Surrogate-model predictions

When Pnma Ir2Si(010) on I41/amd TiO2(101) is calculated with ML-r2SCAN+rVV10 (remark: this method failed a lab check: work of separation), the work of separation is 0.98 J m-2.